Machine-learning estimates, not calculations

compound, case, theory, pairing energy (energy released on pairing) for Fermi energy at the conduction band edge [eV]
Ge, pair made of a substitutional Bi impurity and a substitutional N impurity (BiGe–NGe), ML-estimated HSE, 1.32